Predictions of a model fitted to DFT for real and hypothetical materials (not calculations)

formula, space group, functional, lowest plasmon [eV]
Zr3Pd2Au, Ama2, ML-r2SCAN, 12.9